Q: What does ML-r2SCAN+rVV10 give for Bi2MnSnS6 (space group Pnnm)?
A: The estimated energy band gap is 0.52 eV.

Task: estimate the ML-r2SCAN meta-GGA result for URh2B2C (space group I4/mmm).
Answer: estimated energy band gap 0.00 eV

Task: estimate the ML-r2SCAN meta-GGA result for NaPdAg2Pb2 (space group Cmcm).
Answer: estimated energy band gap 0.00 eV

Task: estimate the ML-r2SCAN+U result for AlMo(BO3)2 (space group Pnn2).
Answer: estimated energy band gap 4.22 eV

Q: What does ML-r2SCAN+rVV10 give for fluorosulfonic acid (HSO3F) (space group P2_12_12_1)?
A: The estimated energy band gap is 7.07 eV.

Task: estimate the ML-r2SCAN meta-GGA result for Nb2MnNi9 (space group P4/mmm).
Answer: estimated energy band gap 0.00 eV

Q: What does ML-r2SCAN meta-GGA give for Sc2CoPt3Si4 (space group P-4m2)?
A: The estimated energy band gap is 0.00 eV.

Q: What does ML-r2SCAN+rVV10 give for In3Ga21As16P8 (space group P-3m1)?
A: The estimated energy band gap is 0.55 eV.

Task: estimate the ML-r2SCAN meta-GGA result for La5Ge2Si (space group P6_3/mmc).
Answer: estimated energy band gap 0.00 eV

Task: estimate the ML-r2SCAN+rVV10 result for NaH16C17SO11F7 (space group R-3).
Answer: estimated energy band gap 4.26 eV

Q: What does ML-r2SCAN+rVV10 give for Cs3CdMn2Br9 (space group P-3m1)?
A: The estimated energy band gap is 2.14 eV.

Task: estimate the ML-r2SCAN+rVV10 result for potassium selenide (K2Se) (space group Fm-3m).
Answer: estimated energy band gap 2.50 eV